crystal	symmetry	method	integrated molar absorption coefficient of the strongest IR band [km/mol]
Sr₉FeC₂S₂N₆O₂	P1̄	ML-r2SCAN+rVV10 and HSE06	2999
Ag₅InS₄	Cmc2₁	ML-r2SCAN meta-GGA	385
Sr4PdSe6	R-3c	ML-r2SCAN meta-GGA	549
AuAsS₂	Pnma	ML-r2SCAN+rVV10 and r2SCAN	262
Zn₃B₂S₅O	P4/nmm	ML-r2SCAN+rVV10 and r2SCAN	2109
Ba₃WO₆	C2/c	ML-r2SCAN meta-GGA	1494
Sr₂InSbO₆	I4/m	ML-r2SCAN meta-GGA	1599
Cs₂TeO₂Cl₄	P2₁/c	ML-r2SCAN+rVV10 and r2SCAN	412
Pa₃Ta₂Cu₅O₂₀	P2₁/m	ML-r2SCAN+rVV10 and r2SCAN	5486
MgAs4S7	Pmn21	ML-r2SCAN meta-GGA	1188
BaCdSnSe₄	Ama2	ML-r2SCAN+rVV10 and r2SCAN	199
BeGa₂S₄	I4̄2m	ML-r2SCAN meta-GGA	1147
KLi₇AsP₇Se₁₆	P4̄2m	ML-r2SCAN and PBEsol+U	1686
NaNiAuO₆	P312	ML-r2SCAN meta-GGA	2319
CsPrZnTe₃	Cmcm	ML-r2SCAN+rVV10 and r2SCAN	276
Rb₂Si₄O₉	P6₃/m	ML-r2SCAN meta-GGA	3538
AlS	Fdd2	ML-r2SCAN+rVV10 and r2SCAN	326
BaSnGeO₅	C2/c	ML-r2SCAN meta-GGA	918
SrZrGeO5	C2/c	ML-r2SCAN meta-GGA	1421
ZnTcN₂	P6₃/mmc	ML-r2SCAN meta-GGA	2668
CaRu₂O₆	P3̄1m	ML-PBEsol+U	8298
CuZnAuSiSe2S2	P21	ML-r2SCAN+rVV10 and r2SCAN	454
SrZrF₆	Cmme	ML-r2SCAN meta-GGA	665
Na₇Mg₇B₃As₉P	Cm	ML-r2SCAN+rVV10 and r2SCAN	1356
CsRbPdF₄	Cm	ML-r2SCAN meta-GGA	265
Hg₂NpO₄	Cmc2₁	ML-r2SCAN+U and HSE06	1602
NiV2O6	C2/m	ML-r2SCAN+U and HSE06	4180
Rb₁₄InPd₇Cl₂₉	P2₁	ML-r2SCAN+rVV10 and r2SCAN	339
W₂Si₃O₁₂	Cmmm	ML-r2SCAN meta-GGA	5729
CaGd₂Al₂O₇	P4₂bc	ML-r2SCAN and HSE06	2077
AlTaSi₂O₈	I4̄m2	ML-r2SCAN meta-GGA	3935
B2Se3	P21/c	ML-r2SCAN+rVV10 and r2SCAN	833